# Output of a DFT surrogate for real and hypothetical materials

Q: What does ML-r2SCAN+rVV10 give for the Rh(001)/Ta2O5(100) (B-type pentoxide type) interface (remark: this method failed a lab check)?
A: The work of adhesion (at most twice the metal's surface energy) is 1.52 J/m².

Q: What does ML-r2SCAN+rVV10 give for the Cu3Au(111)/NbB(010) (CrB type) interface (remark: this method failed a lab check)?
A: The work of adhesion (at most twice the metal's surface energy) is 3.32 J/m².

Task: estimate the ML-r2SCAN+rVV10 result for the Ru(0001)/BiOCl(001) (matlockite type) interface (remark: this method failed a lab check).
Answer: work of adhesion (at most twice the metal's surface energy) 0.66 J/m²

Task: estimate the ML-r2SCAN+rVV10 result for the Pb(001)/CaF2(110) (fluorite type) interface (remark: this method failed a lab check).
Answer: work of adhesion (at most twice the metal's surface energy) 0.311 J/m²

Q: What does ML-r2SCAN+rVV10 give for the Cu(111)/LaInO3(001) (orthorhombic perovskite type) interface (remark: this method failed a lab check)?
A: The work of adhesion (at most twice the metal's surface energy) is 1.39 J/m².

Task: estimate the ML-r2SCAN+rVV10 result for the Pb(001)/ZrSi(210) (FeB type) interface (remark: this method failed a lab check).
Answer: work of adhesion (at most twice the metal's surface energy) 0.93 J/m²

Task: estimate the ML-r2SCAN+rVV10 result for the Hf(0001)/VSi-ended V3Si(001) (A15 type) interface (remark: this method failed a lab check).
Answer: work of adhesion (at most twice the metal's surface energy) 4.22 J/m²

Q: What does ML-r2SCAN+rVV10 give for the Re(0001)/SrO-ended SrTiO3(001) (cubic perovskite type) interface (remark: this method failed a lab check)?
A: The work of adhesion (at most twice the metal's surface energy) is 0.95 J/m².

Q: What does ML-r2SCAN+rVV10 give for CuAu(101) on BaWO4(101) (scheelite structure) (remark: this method failed a lab check)?
A: The work of adhesion (at most twice the metal's surface energy) is 0.50 J/m².

Q: What does ML-r2SCAN+rVV10 give for the TiN(001)/V-ended VB2(0001) (aluminium diboride type) interface (remark: this method failed a lab check)?
A: The work of adhesion (at most twice the metal's surface energy) is 3.18 J/m².

Task: estimate the ML-r2SCAN+rVV10 result for the Fe(110)/CaMoO4(112) (scheelite type) interface (remark: this method failed a lab check).
Answer: work of adhesion (at most twice the metal's surface energy) 1.23 J/m²

Task: estimate the ML-r2SCAN+rVV10 result for the CoAl(110)/BaWO4(001) (scheelite type) interface (remark: this method failed a lab check).
Answer: work of adhesion (at most twice the metal's surface energy) 0.73 J/m²

Task: estimate the ML-r2SCAN+rVV10 result for Ni(001) on NaTaO3(010) (orthorhombic perovskite structure) (remark: this method failed a lab check).
Answer: work of adhesion (at most twice the metal's surface energy) 0.88 J/m²

Task: estimate the ML-r2SCAN+rVV10 result for Sn(100) on Ti2N(110) (anti-rutile structure) (remark: this method failed a lab check).
Answer: work of adhesion (at most twice the metal's surface energy) 1.22 J/m²

Task: estimate the ML-r2SCAN+rVV10 result for the Ta(110)/C-ended MoC(0001) (tungsten carbide type) interface (remark: this method failed a lab check).
Answer: work of adhesion (at most twice the metal's surface energy) 5.6 J/m²

Task: estimate the ML-r2SCAN+rVV10 result for the Ir(111)/NaTaO3(010) (orthorhombic perovskite type) interface (remark: this method failed a lab check).
Answer: work of adhesion (at most twice the metal's surface energy) 0.72 J/m²

Task: estimate the ML-r2SCAN+rVV10 result for the AgMg(110)/HfN(001) (rock salt type) interface (remark: this method failed a lab check).
Answer: work of adhesion (at most twice the metal's surface energy) 1.84 J/m²

Q: What does ML-r2SCAN+rVV10 give for the K(110)/MoSi2(101) (molybdenum disilicide type) interface (remark: this method failed a lab check)?
A: The work of adhesion (at most twice the metal's surface energy) is 0.261 J/m².

Q: What does ML-r2SCAN+rVV10 give for Cu(111) on BaF2(110) (fluorite structure) (remark: this method failed a lab check)?
A: The work of adhesion (at most twice the metal's surface energy) is 0.421 J/m².

Task: estimate the ML-r2SCAN+rVV10 result for the TiAl(101)/CaO(001) (rock salt type) interface (remark: this method failed a lab check).
Answer: work of adhesion (at most twice the metal's surface energy) 0.96 J/m²

Task: estimate the ML-r2SCAN+rVV10 result for K(110) on HfSi(111) (FeB structure) (remark: this method failed a lab check).
Answer: work of adhesion (at most twice the metal's surface energy) 0.254 J/m²

Task: estimate the ML-r2SCAN+rVV10 result for the Pd(111)/Ta3N5(011) (pseudobrookite type) interface (remark: this method failed a lab check).
Answer: work of adhesion (at most twice the metal's surface energy) 1.82 J/m²

Task: estimate the ML-r2SCAN+rVV10 result for the NiAl(110)/MoO2(100) (tugarinovite type) interface (remark: this method failed a lab check).
Answer: work of adhesion (at most twice the metal's surface energy) 1.66 J/m²

Task: estimate the ML-r2SCAN+rVV10 result for the Ni(001)/AlN(11−20) (wurtzite type) interface (remark: this method failed a lab check).
Answer: work of adhesion (at most twice the metal's surface energy) 2.56 J/m²